Within ML-r²SCAN, ZrAu6Al2 (P-3m1) is found to have an interband ε2 (1.25 eV) of 31.2.
BaAu2In (P63/mmc) was studied in ML-r²SCAN, where its interband ε2 (1.25 eV) equals 15.6.
Within ML-r²SCAN, the Y-Al-Au compound Y2Al3Au4 (P-3m1) is found to have an interband ε2 (1.25 eV) of 32.5.
the lanthanum copper telluride La8CuTe7 (Fm-3m) was studied in ML-r2SCAN+rVV10, where its interband ε2 (1.25 eV) equals 6.6.